Estimates for ideal, clean interfaces

| crystal | functional | separation work [J m-2] |
|---|---|---|
| film of HfO2 (111) (Fm-3m) on ThSiO4 (100) (I4_1/amd) | estimated r2SCAN+rVV10 | 1.89 |